Task: estimate the ML-r2SCAN meta-GGA result for Co$_{9}$GdSi$_{4}$ (space group I4/mcm).
Answer: ω$_{p}$ 2.30 eV

Q: What does ML-r2SCAN meta-GGA give for Ga$_{2}$Rh$_{9}$V (space group P4/mmm)?
A: The ω$_{p}$ is 4.33 eV.

Q: What does ML-r2SCAN meta-GGA give for Zn$_{3}$MgSc$_{2}$ (space group P4/mmm)?
A: The ω$_{p}$ is 4.57 eV.

Task: estimate the ML-r²SCAN+rVV10 result for Sr3Y3MgS8 (space group R-3m).
Answer: ω$_{p}$ 2.58 eV